Properties predicted by machine learning for real and hypothetical materials (not calculations):

1. calcium niobium oxide (Ca2Nb2O7) (Cmc21): ML-r²SCAN + SOC spin splitting ΔEVB 0.11 meV
2. Sr6GaBi2As3O18 (Cmc21): ML-r²SCAN + SOC spin splitting ΔEVB 0.00 meV
3. silver plutonium bromide (Ag2PuBr8) (C2/m): ML-r²SCAN + SOC spin splitting ΔEVB 0.00 meV
4. Ag4Sb3PS24 (P21/c): ML-r²SCAN + SOC spin splitting ΔEVB 0.00 meV